Ba2OAl7 (P-4m2); ML-r2SCAN; C_abs/V of a small sphere in water (400–700 nm): 11.8 μm²/μm³
RuSi(100) (P2_13)/InGaP2(001) (P-4m2) [zincblende (100)] stack; ML-r²SCAN+rVV10 with HSE06 band edges; CBM of the film relative to the substrate: -0.60 eV
tetragonal TaZn2In24Se7 (P-42m); ML-r²SCAN+rVV10; resistivity × MFP, worst axis: 103 ×10⁻¹⁶ Ω m²
monoclinic Ga2TiCl8 (C2/c); ML-r²SCAN+U+rVV10; phonon contribution to the Helmholtz free energy (T = 1000 K): -405 meV/atom
Mg2Co5Ge4 (Fmmm); ML-r2SCAN; cohesive energy: 3.98 eV per atom
La3In7Ni10PdRu (R3m); ML-r2SCAN; logarithmic volume derivative of the magnetic moment: 3.15
tetragonal Co2Ge (dicobalt germanide) (I4/mmm); ML-r2SCAN (remark: probably metallic, and in good metals electrons carry most of the heat); amorphous limit of the lattice thermal conductivity: 1.15 W/(m·K)
hexagonal Y3Au2RhIn3 (P-62m); ML-r2SCAN; TD: 244 K
orthorhombic Sn4Se26O11 (Pmmn); ML-r²SCAN+rVV10; electron DOS effective mass: 1.31 m_e
Bi2ScTe4Br (C2/m); ML-r²SCAN+rVV10 shifted to the HSE06 gap; Δn at 589 nm: 1.24
orthorhombic CuGa2Al6 (Immm); ML-r2SCAN; longitudinal sound velocity: 5.75 km/s
triclinic Rh7Ni4Pt (P-1); ML-r2SCAN; resistivity × MFP, worst axis: 9.7 ×10⁻¹⁶ Ω m²